Machine-learning estimates for possibly hypothetical materials (not simulated directly).

ML-r2SCAN with HSE06's shift predicts that amorphous Ba53Ge47 oxide (remark: a learned potential made the glass; this method failed a lab check) has a predicted Tauc gap of 4.60 eV.
ML-r2SCAN with HSE06's shift gives a-As10Sb54Se21Te15 (remark: a learned potential made the glass; this method failed a lab check) a predicted Tauc gap of 0.43 eV.
ML-r2SCAN with HSE06's shift gives a-Te0.8Ba0.11Nb0.09O1.935 (remark: a learned potential made the glass; this method failed a lab check) a predicted Tauc gap of 3.60 eV.
ML-r2SCAN with HSE06's shift gives a-Si0.79Sr0.21O1.79 (remark: a learned potential made the glass; this method failed a lab check) a predicted Tauc gap of 6.55 eV.
ML-r2SCAN with HSE06's shift predicts that amorphous Ta60Sc40 oxide (remark: a learned potential made the glass; this method failed a lab check) has a predicted Tauc gap of 4.83 eV.
ML-r2SCAN with HSE06's shift gives a-Ge15Se50Si35 (remark: a learned potential made the glass; this method failed a lab check) a predicted Tauc gap of 1.60 eV.
ML-r2SCAN with HSE06's shift predicts that a-Al60Sb4Si36 (remark: a learned potential made the glass; this method failed a lab check) has a predicted Tauc gap of 1.69 eV.
ML-r2SCAN with HSE06's shift predicts that amorphous Si73P20N7 oxide (remark: a learned potential made the glass; this method failed a lab check) has a predicted Tauc gap of 7.29 eV.
ML-r2SCAN with HSE06's shift gives amorphous Si68P32 oxide (remark: a learned potential made the glass; this method failed a lab check) a predicted Tauc gap of 7.74 eV.
ML-r2SCAN with HSE06's shift predicts that a-Ti0.84Nb0.16O2.08 (remark: a learned potential made the glass; this method failed a lab check) has a predicted Tauc gap of 4.01 eV.
ML-r2SCAN with HSE06's shift predicts that a-Ga22P13S18Te47 (remark: a learned potential made the glass; this method failed a lab check) has a predicted Tauc gap of 0.81 eV.
ML-r2SCAN with HSE06's shift predicts that amorphous Si77Zn15Zr8 oxynitride with 15% N (remark: a learned potential made the glass; this method failed a lab check) has a predicted Tauc gap of 4.89 eV.
ML-r2SCAN with HSE06's shift predicts that amorphous Na42Si40Cu18 oxynitride with 11% N (remark: a learned potential made the glass; this method failed a lab check) has a predicted Tauc gap of 4.19 eV.
ML-r2SCAN with HSE06's shift predicts that a-Ca0.48La0.41Nb0.11O1.37 (remark: a learned potential made the glass; this method failed a lab check) has a predicted Tauc gap of 4.55 eV.
ML-r2SCAN with HSE06's shift predicts that amorphous Si72B28 oxynitride with 40% N (remark: a learned potential made the glass; this method failed a lab check) has a predicted Tauc gap of 5.27 eV.
ML-r2SCAN with HSE06's shift predicts that amorphous P2Te57Se41 (remark: a learned potential made the glass; this method failed a lab check) has a predicted Tauc gap of 0.65 eV.